Surrogate-model predictions

{"formula": "4H-SiC", "sg": "P63mc", "case": "Fe on C's site next to a vacancy of Si", "xc": "estimated HSE06", "remark": "shallow levels aren't counted", "(+2/+1) defect level above the top of the valence band [eV]": 0.11}